Surrogate-model predictions

When a tetragonal BAsO₄ (100)/tetragonal ZnGeAs₂ (110) junction is calculated with ML-estimated r²SCAN+rVV10, the work of separation is 0.28 J/m^2.